- Rb4BaNa3TiO12 (space group I4/mmm): ML-r2SCAN estimated band gap 0.33 eV
- Sc4CuPt2Ga (space group R-3m): ML-r2SCAN estimated band gap 0.00 eV